Machine-learning estimates, not calculations

At the ML-estimated r2SCAN+rVV10 level, cubic SrHg(111) deposited on cubic LaRu2(111) shows an ideal work of separation of 2.02 J/m².
At the ML-estimated r2SCAN+rVV10 level, hexagonal close-packed Lu(10-10) deposited on HfO2(011) (Pbca) (remark: this method failed a lab check: work of separation) shows an ideal work of separation of 2.73 J/m².
At the ML-estimated r2SCAN+rVV10 level, Pm-3m Ba3SnO(110) on Fd-3m SrPd2(110) shows an ideal work of separation of 1.53 J/m².
According to ML-estimated r2SCAN+rVV10, tetragonal BaNb4O6(100) deposited on cubic CdS(100) (remark: this method failed a lab check: work of separation) has an ideal work of separation of 1.81 J/m².
At the ML-estimated r2SCAN+rVV10 level, L12 VRh3(100) deposited on tetragonal WB(112) shows an ideal work of separation of 5 J/m².
At the ML-estimated r2SCAN+rVV10 level, TiSi2(111) (Fddd) deposited on cubic TiIr3(100) shows an ideal work of separation of 4.95 J/m².
According to ML-estimated r2SCAN+rVV10, Pm-3m LaSn3(100) on C2/c Y2GeO5(10-1) (remark: this method failed a lab check: work of separation) has an ideal work of separation of 1.46 J/m².
At the ML-estimated r2SCAN+rVV10 level, zircon-type TaBO4(110) deposited on monoclinic CaGa4O7(100) shows an ideal work of separation of 1.78 J/m².
At the ML-estimated r2SCAN+rVV10 level, I4/mmm TiAl3(112) on P4/mmm TiAl(101) shows an ideal work of separation of 3.9 J/m².
At the ML-estimated r2SCAN+rVV10 level, R-3m Sr2NI(0001) on P-3m1 CaMg2Sb2(0001) shows an ideal work of separation of 0.24 J/m².
At the ML-estimated r2SCAN+rVV10 level, hexagonal HfB2(0001) deposited on α-Th(111) shows an ideal work of separation of 4.56 J/m².
According to ML-estimated r2SCAN+rVV10, Fd-3m Fe3O4(110) on Pm-3m LaSn3(110) has an ideal work of separation of 1.44 J/m².